Estimates, from a fitted model

For each compound: ML-estimated energy gap [eV]; ML-estimated total thermal conductivity [W/(m K)]; ML-estimated atomic volume [Å³ per atom]
Fe2In0.5B0.5P3O12 3.2, 3.93, 11.94
K2Ge(BiSe3)2 1.2, 0.493, 30.0
Hg0.97K0.03O 2.2, 2.16, 16.27
Bi0.95La0.05SBr 1.9, 0.71, 27.0
Mn2Te2H6Pt3Se6 1.1, 1.55, 18.89
Hg0.75Cd0.25Te (F-43m) 0.14, 1.16, 33.7
Ba5Nb3BrO15 (P63cm) 3.6, 1.26, 15.68
CaTa2V2O11 2.6, 2.69, 14.24
Ba2BN2Cl 3.5, 2.13, 23.0
NaPrS2 3.3, 2.54, 24.4
P0.21N0.79 4.3, 12.9, 13.52
Fe2PdBr8 (P21/c) 1.7, 1.34, 29.3
Bi10Se6O33 3.1, 1.54, 13.86
SReO5 2.1, 5.1, 13.86
YCdAgTe3 1.2, 0.71, 30.0
Sc0.1Co1.9O3 1.3, 10.3, 8.99